monolayer WSe2 on NbSe2
functional: ML-r²SCAN+rVV10
unrelaxed work of separation: 0.3 J/m²

monolayer Sb2Te3 on Ag(100)
functional: ML-r²SCAN+rVV10
unrelaxed work of separation: 0.9 J/m²

Pb (111)/1L-Sb2Te3 contact
functional: ML-r²SCAN+rVV10
unrelaxed work of separation: 0.4 J/m²

Ti3C2Cl2/1L-BiOCl contact
functional: ML-r²SCAN+rVV10
unrelaxed work of separation: 0.2 J/m²

monolayer PbI2 on Tl(10-10)
functional: ML-r²SCAN+rVV10
unrelaxed work of separation: 0.3 J/m²

TiSe2/1L-MoSi2N4 contact
functional: ML-r²SCAN+rVV10
unrelaxed work of separation: 0.3 J/m²

In (101)/1L-TiS3 contact
functional: ML-r²SCAN+rVV10
unrelaxed work of separation: 0.5 J/m²

Au (111)/1L-PtS2 contact
functional: ML-r²SCAN+rVV10
unrelaxed work of separation: 0.7 J/m²

monolayer MoSSe (S side down) on Sc(0001)
functional: ML-r²SCAN+rVV10
unrelaxed work of separation: 3.0 J/m²

PtTe/1L-InSe contact
functional: ML-r²SCAN+rVV10
unrelaxed work of separation: 0.3 J/m²

monolayer PdS2 on CoSi2(110)
functional: ML-r²SCAN+rVV10
unrelaxed work of separation: 1.7 J/m²

monolayer SnO on In(001)
functional: ML-r²SCAN+rVV10
unrelaxed work of separation: 0.3 J/m²

Cu (100)/1L-Bi2Se3 contact
functional: ML-r²SCAN+rVV10
unrelaxed work of separation: 1.5 J/m²

Os (0001)/1L-ZrSe2 contact
functional: ML-r²SCAN+rVV10
unrelaxed work of separation: 1.5 J/m²

monolayer ZrSe3 on VS2
functional: ML-r²SCAN+rVV10
unrelaxed work of separation: 0.3 J/m²

NbSe2/1L-HfSe2 contact
functional: ML-r²SCAN+rVV10
unrelaxed work of separation: 0.3 J/m²

ZrN (100)/1L-PtSe2 contact
functional: ML-r²SCAN+rVV10
unrelaxed work of separation: 1.6 J/m²

MoSi2 (110)/1L-PdSe2 contact
functional: ML-r²SCAN+rVV10
unrelaxed work of separation: 2.1 J/m²

Pt3Sn (111)/1L-MoTe2 contact
functional: ML-r²SCAN+rVV10
unrelaxed work of separation: 1.1 J/m²

As (01-12)/1L-h-BN contact
functional: ML-r²SCAN+rVV10
unrelaxed work of separation: 0.3 J/m²

Pt3Sn (111)/1L-ZrSe2 contact
functional: ML-r²SCAN+rVV10
unrelaxed work of separation: 1.0 J/m²

Cu (111)/1L-GeS contact
functional: ML-r²SCAN+rVV10
unrelaxed work of separation: 1.1 J/m²

Co (0001)/1L-WSi2N4 contact
functional: ML-r²SCAN+rVV10
unrelaxed work of separation: 0.5 J/m²

monolayer SnS on Ni(111)
functional: ML-r²SCAN+rVV10
unrelaxed work of separation: 1.7 J/m²